# Neural-network predictions for materials that may not exist (not first-principles results)

Crystal & Symmetry & Method & Result \\
\hline
Rb$_2$TiThTe$_4$ & No. 10 & ML-r2SCAN+rVV10 & predicted band gap in the presence of spin-orbit coupling 0.6 eV \\
Y$_4$SiTeS$_2$ & No. 10 & ML-r2SCAN & luminous transmittance T$_{lum}$ for a 10 nm thin film 49 % \\
Sc$_6$IrPt$_3$ & No. 14 & ML-r2SCAN & cell volume per atom 20 Å3/atom \\
ZrPtCuIn & No. 216 & ML-r2SCAN & imaginary dielectric function ε$_2$ (interband only) at 0.5 eV 1.5 \\